Surrogate-model predictions

- AgCoO2(0001) covered by InF3(0001): ML-r2SCAN+rVV10 work of separation 1 J/m²
- Nb4N5(100) covered by Hf3AlN(021): ML-r2SCAN+rVV10 work of separation 3.61 J/m²
- Ge(111) covered by Ni3Si(110): ML-r2SCAN+rVV10 (remark: this method failed a lab check: work of separation) work of separation 3.33 J/m²
- Ag3Sn(100) covered by HoHg(110): ML-r2SCAN+rVV10 work of separation 1.92 J/m²
- InGaP2(100) [zincblende (110)] covered by TiSb2(110): ML-r2SCAN+rVV10 (remark: this method failed a lab check: work of separation) work of separation 1.24 J/m²
- Mo3Ge(111) covered by Cr(100): ML-r2SCAN+rVV10 work of separation 4.06 J/m²
- Fm-3m Na2S(111) on Pmn21 Ag3AsS4(010): ML-r2SCAN+rVV10 work of separation 0.37 J/m²
- ZrS(001) covered by In(110): ML-r2SCAN+rVV10 work of separation 0.58 J/m²